Surrogate-model predictions for known or invented materials (not calculations).

- a-Si0.59Al0.36Y0.05O1.79: ML-r²SCAN (remark: a learned potential made the glass) energy of formation -3.01 eV/atom
- ZnSiO3 (100) deposited on YF3 (101): ML-r2SCAN+rVV10 with HSE06 band edges valence-band offset (film minus the substrate) 2.93 eV